Neural-network predictions for materials that may not exist

ML-r2SCAN+rVV10 with HSE06 band edges run on W(110) on MgWO4(010) (wolframite structure) finished: electron Schottky barrier = 0.48 eV
ML-r2SCAN+rVV10 with HSE06 band edges run on yttrium(0001) coating on Hf-terminated orthorhombic perovskite-structured strontium hafnate (101) finished: electron Schottky barrier = 1.15 eV
ML-r2SCAN+rVV10 with HSE06 band edges run on Ni(111) on SiC(110) (zinc blende structure) finished: electron Schottky barrier = 0.69 eV
ML-r2SCAN+rVV10 with HSE06 band edges run on gallium(010) coating on sinoite-structured disilicon dinitride oxide (110) finished: electron Schottky barrier = 4.02 eV
ML-r2SCAN+rVV10 with HSE06 band edges run on tin(100) coating on calcite-structured magnesium carbonate (10−14) finished: electron Schottky barrier = 2.70 eV
ML-r2SCAN+rVV10 with HSE06 band edges run on indium(101) coating on alumina(01−12) (corundum type) finished: electron Schottky barrier = 3.66 eV
ML-r2SCAN+rVV10 with HSE06 band edges run on copper(001) coating on zircon-structured scandium phosphate (100) finished: electron Schottky barrier = 1.96 eV
ML-r2SCAN+rVV10 with HSE06 band edges run on copper(001) coating on titanium dioxide (110) (rutile type) finished: electron Schottky barrier = 0.46 eV
ML-r2SCAN+rVV10 with HSE06 band edges run on Ru(0001) on YPO4(100) (zircon structure) finished: electron Schottky barrier = 3.72 eV
ML-r2SCAN+rVV10 with HSE06 band edges run on Pt3Sn(111) coating on Zr-terminated orthorhombic perovskite-structured strontium zirconate (101) finished: electron Schottky barrier = 2.62 eV
ML-r2SCAN+rVV10 with HSE06 band edges run on vanadium(110) coating on scheelite-structured lead tungstate (001) finished: electron Schottky barrier = 1.18 eV
ML-r2SCAN+rVV10 with HSE06 band edges run on nickel monoaluminide (110) coating on orthorhombic perovskite-structured strontium hafnate (001) finished: electron Schottky barrier = 1.93 eV